Rough figures, taken from calculations and perturbed at random

Formula	Symmetry	Case	Method	Remark	Result
ZnTe	F-43m	interstitial Ru diffusion, zinc-blende, charge 0, unpaired electrons: 2	approximate HSE06	The search reached its limit of time before it had tried every likely hop, so a lower path is likelier than usual	diffusion barrier (in all three dimensions) 0.82 eV
ZrO2	-	+3 state of Mn interstitial, monoclinic, unpaired electrons: 4	approximate r2SCAN	-	migration enthalpy (along [1 0 1]) 3.17 eV
GaAs	F-43m	hafnium hopping via vacancies, zinc-blende, on Ga's site, paired with a vacancy of Ga, charge -2	approximate r2SCAN	-	migration energy (in all three dimensions) 2.49 eV
SiGe	-	Sn in interstitial configuration with charge +2, ordered zinc-blende	approximate r2SCAN	In r2SCAN, at the highest saddle, a mostly empty level lies below the host's valence edge, so the defect may not quite hold this charge there; At the highest saddle the closed shell isn't the lowest electronic state	hopping barrier for long-range diffusion (in all three dimensions) 1.61 eV
Sc2O3	-	Al_Sc bound to a nearest-neighbour Sc vacancy in the -3 charge state, bixbyite	approximate r2SCAN	-	long-range migration barrier (in all three dimensions) 2.53 eV
zinc-blende ZnS	-	Ru_i(0), unpaired electrons: 2	approximate r2SCAN	-	long-range migration barrier (in all three dimensions) 0.98 eV
YF3	-	Zr_i^+4, orthorhombic	approximate r2SCAN	The lowest form's or the saddle's largest moves, in the smaller cell and then in HSE06, add up to over 0.8 Å, so HSE06's value is less sure	activation energy for migration (along [0 1 0]) 1.23 eV
Pt	Fm-3m	vacancy-mediated In diffusion, fcc, on Pt's site, paired with a vacancy of Pt	approximate r2SCAN	-	migration energy (in all three dimensions) 0.99 eV